About these data: all values are estimated by a machine-learned model of the named method and are neither calculated nor measured. Some random noise has been added.

We report the ML-predicted r2SCAN segregation energy (final minus initial energy as the dopant leaves the semiconductor interior for the best interface site) for the Mo interstitial at the junction of amorphous TaYO4 and Si(001) (remark: an idealized interface; a learned potential made the glass) as 0.13 eV.
If you need the segregation energy for Ge substituting for Si at the interface of Si(111) with an overlayer of ZrAs (remark: an idealized interface), ML-predicted r2SCAN gives about 0.29 eV.
Property: segregation energy per dopant atom; system: Sb on the Si sublattice at the interface of Fe3Si on Si(111) (remark: an idealized interface); ML-predicted r2SCAN value: -0.75 eV.
The ML-predicted r2SCAN data give the dopant segregation energy for substitutional Se at the plane of contact between YRh5 and Si(110) (remark: an idealized interface) as -2.9 eV.
For the Co(0001)-on-N-ended δ-MoN-type MoN(11-20) interface carrying an amount of B equivalent to 0.62 ML (remark: not checked against measurements), ML-predicted r2SCAN gives the interfacial work of separation (both surfaces relaxed, impurity retained by the one that binds it more strongly) as 2.8 J/m2.
With exchange and correlation described by ML-predicted HSE06, the binding energy (neutral pair relative to its separate neutral parts, positive if bound) for Al on the Si sublattice adjacent to the O_Si substitutional defect in silicon is about 1.7 eV.
Modelling the Ir(111)/rhombohedral MoB2-type MoB2(10-14) boundary decorated with 0.42 ML of S (remark: this method has passed no lab check, and failed one on pairs that react) with ML-predicted r2SCAN+rVV10, one finds that the work of separation after relaxation is 1.3 J/m².
[ML-predicted r2SCAN] The best-site segregation energy for Co (hcp) on Si(001) with Zn at an interstitial site at the interface (remark: an idealized interface) is about -2.5 eV.
The binding energy (cost of moving the two defects far apart, all species neutral) for In2O3 containing C at an interstitial site and Ru at a site normally held by In as nearest neighbours, according to ML-predicted HSE06, is 1.5 eV.
ML-predicted r2SCAN predicts the relaxed work of adhesion for the Ir(111)/LaPO4(001) (monazite structure) interface with 7.6 O atoms per square nanometre (remark: not checked against measurements) to be about 0.2 J/m2.
